# ML estimates for real and hypothetical materials (not calculations)

Calculations on UO6S [No. 12] with ML-DFT (r2SCAN) yield an electronic permittivity of 3.12. With ML-DFT-PBEsol, we obtain for Co3Ca2Sr4H12 [No. 147] a shear modulus of 29.8 GPa.